amorphous Ge55Nb45 oxide
functional: ML-r²SCAN+rVV10
remark: a learned potential made the glass
formation energy E_f: -2.25 eV/atom

amorphous Zn83W7S5Mg5 oxide
functional: ML-r²SCAN+rVV10
remark: a learned potential made the glass
formation energy E_f: -1.77 eV/atom

amorphous Sn43Ba35P22 oxide
functional: ML-r²SCAN+rVV10
remark: a learned potential made the glass
formation energy E_f: -2.43 eV/atom

a-Zr₂₅.₇Hf₉.₅O₅₃.₈N₁₁
functional: ML-r²SCAN+rVV10
remark: a learned potential made the glass
formation energy E_f: -3.32 eV/atom

a-IGZO (Zn:In:Ga = 45:38:17)
functional: ML-r²SCAN+rVV10
remark: a learned potential made the glass
formation energy E_f: -1.72 eV/atom

amorphous arsenic-tellurium-selenium (7 at.% As, 36 at.% Te and 57 at.% Se)
functional: ML-r²SCAN+rVV10
remark: a learned potential made the glass
formation energy E_f: 0.08 eV/atom

amorphous gallium-germanium-tellurium (12 at.% Ga, 72 at.% Ge and 16 at.% Te)
functional: ML-r²SCAN+rVV10
remark: a learned potential made the glass
formation energy E_f: 0.11 eV/atom

amorphous bismuth-nitrogen-hydrogen (44 at.% Bi, 16 at.% N and 40 at.% H, density 2.098 g/cm³)
functional: ML-r²SCAN+rVV10
remark: a learned potential made the glass
formation energy E_f: -0.06 eV/atom